Estimates, from a fitted model

# ML-estimated lattice constant a [ångströms]; ML-estimated characteristic Debye temperature [K]; ML-estimated formation enthalpy [eV/at.]; ML-estimated shear modulus [GPa]
H4Sm2N [Fd-3m, cubic]: 7.57, 390, -0.9, 48.1
LiTe2Tl [I-4m2, tetragonal]: 4.949, 130, -0.53, 9.1
Sr0.94Mn0.3Te1.7O6 [P312, trigonal]: 6.82, 350, -1.8, 41.2
FePS0.76Se2.24 [R-3, rhombohedral]: 6.80, 210, -0.36, 18.1
CaTbAlO4 [I4/mmm, tetragonal]: 3.776, 600, -3.6, 99
Sr1.06La0.94CrWO6 [Fm-3m, cubic]: 5.773, 430, -2.9, 86
Sc2CeCo2 [I4/mmm, tetragonal]: 5.497, 250, -0.29, 25.1
MgAg2CoCl6 [Fm-3m, cubic]: 8.33, 200, -1.2, 12.1